Surrogate-model predictions for known or invented materials (not first-principles results).

tetragonal AlFe6Rh (space group P4/mmm, No. 123)
functional: ML-r2SCAN meta-GGA
imaginary dielectric function ε_2 (interband only) at 1 eV: 40.3

hexagonal Al3Ga4Mg3 (space group P6/mmm, No. 191)
functional: ML-r2SCAN meta-GGA
imaginary dielectric function ε_2 (interband only) at 1 eV: 75

tetragonal Dy2P4Zn (space group P-4m2, No. 115)
functional: ML-r2SCAN meta-GGA
imaginary dielectric function ε_2 (interband only) at 1 eV: 10.3

Ca3Ir2Cu4 (space group P21/m)
functional: ML-r2SCAN meta-GGA
imaginary dielectric function ε_2 (interband only) at 1 eV: 26.5

RhNb2Si (space group Cmcm)
functional: ML-r2SCAN meta-GGA
imaginary dielectric function ε_2 (interband only) at 1 eV: 42.3

MgMn2RuC (space group P4/mmm)
functional: ML-r2SCAN meta-GGA
imaginary dielectric function ε_2 (interband only) at 1 eV: 24.6

trigonal AsSSc3Se (space group P3m1, No. 156)
functional: ML-r2SCAN+rVV10
imaginary dielectric function ε_2 (interband only) at 1 eV: 11.1

trigonal Ge4Mo2Te5TiW10 (space group P312, No. 149)
functional: ML-r2SCAN+rVV10
imaginary dielectric function ε_2 (interband only) at 1 eV: 18.7